# Estimates from a network trained on simulations for materials that may not exist

At the ML-r2SCAN with HSE06's shift level, amorphous Hf43Zr31Ta26 oxide (remark: a learned potential made the glass; this method failed a lab check) shows a predicted Tauc gap of 4.92 eV.

At the ML-r2SCAN with HSE06's shift level, melt-quenched amorphous W0.62Sr0.38O2.24 (remark: a learned potential made the glass; this method failed a lab check) shows a predicted Tauc gap of 4.57 eV.

According to ML-r2SCAN with HSE06's shift, amorphous S61Y39 oxide (remark: a learned potential made the glass; this method failed a lab check) has a predicted Tauc gap of 6.60 eV.

At the ML-r2SCAN with HSE06's shift level, melt-quenched amorphous SiAlOxNy (Si:Al = 59:41, O:N = 39:61) (remark: a learned potential made the glass; this method failed a lab check) shows a predicted Tauc gap of 4.90 eV.